Every entry in this file is a machine-learned estimate of what the listed functional would return, not a calculated or measured result. Some random noise has been added.

Next is a pair of adjacent defects in monolayer WSe2 comprising a single Bi atom replacing Se and a single Se vacancy, where ML-predicted hybrid DFT (HSE06) puts the pair binding strength (energy by which the neutral pair lies below its separate neutral constituents) at 0.58 eV.
In the case of interstitial H next to interstitial W in wurtzite BeO (P63mc), the association energy for neutral defects (> 0 is attractive) from ML-predicted hybrid DFT (HSE06) is 1.57 eV.
For the binding energy (positive if they attract) (between neutral defects) for a hydrogen-on-oxygen substitution paired with the boron interstitial (H_O–B_i) in θ-aluminum oxide (C2/m, #12), the ML-predicted hybrid DFT (HSE06) value is 1.5 eV.
If you need the pair binding energy (neutral pair from neutral constituents, energy released on pairing) for a complex of sulfur-site selenium and an interstitial copper atom in zinc blende ZnS (No. 216), ML-predicted hybrid DFT (HSE06) gives about 0.7 eV.
Applied to Fe replacing Ce adjacent to a N interstitial defect in ceria (CeO2) (Fm-3m, no. 225), ML-predicted hybrid DFT (HSE06) gives the association energy (> 0 is attractive) for neutral defects as 2.67 eV.
Entry for interstitial O next to interstitial Zr in rutile SnO2 (P42/mnm): ML-predicted hybrid DFT (HSE06) pair binding energy for neutral pair from neutral constituents (positive = bound) = 3.4 eV.
In the case of the complex formed by interstitial Cu and interstitial vanadium in 4H-SiC, the complex binding energy for neutral pair from neutral constituents (isolated defects minus complex) from ML-predicted hybrid DFT (HSE06) is about 1.3 eV.
Using ML-predicted hybrid DFT (HSE06), we find that the binding energy Eb (neutral pair from neutral constituents, positive if bound) for a vacant O site adjacent to substitutional Re on the La site in hexagonal La2O3 (#164) is about 1.0 eV.
The complex binding energy for neutral defects (energy cost of separating the pair) for $\mathrm{Be_{Si}}$–$\mathrm{Pd_{i}}$ in zircon-type ZrSiO$_4$, according to ML-predicted hybrid DFT (HSE06), is about 6.3 eV.
With the ML-predicted hybrid DFT (HSE06) functional, the binding energy (positive if they attract) (between neutral defects) for P on Hf's site next to interstitial Fe in monoclinic HfO2 (P21/c) works out to about 4.41 eV.
What does ML-predicted hybrid DFT (HSE06) give for the binding energy (positive if they attract) (between neutral defects) of the (Se<sub>O</sub> + Ba<sub>Hf</sub>) complex in zircon-type hafnium orthosilicate? 1.4 eV.
Evaluating the binding energy of the complex (neutral defects, positive if bound) for substitutional titanium on the yttrium site next to a manganese interstitial in cubic yttrium oxide (Ia-3) with ML-predicted hybrid DFT (HSE06) gives 1.6 eV.
The binding energy (positive if they attract) (between neutral defects) obtained with ML-predicted hybrid DFT (HSE06) for the Ni_Ga-Cl_i complex in zinc-blende GaP (F-43m, #216) is about 0.92 eV.
The ML-predicted hybrid DFT (HSE06) result for the binding energy (positive if they attract) (between neutral defects) of P on O's site next to interstitial W in alpha-quartz GeO2 (P3121) is 2.97 eV.
We report the ML-predicted hybrid DFT (HSE06) pair binding energy (energy of the isolated neutral defects minus that of the neutral pair) for monolayer MoTe2 with Co substituting for Te sitting right next to the V_Te defect as 1.2 eV.
The ML-predicted hybrid DFT (HSE06) data give the E_bind for neutral pair from neutral constituents (energy cost of separating the pair) for the La-Pd pair (La_{Hf}–Pd_{Hf}) in ferroelectric orthorhombic HfO2 as 1.0 eV.
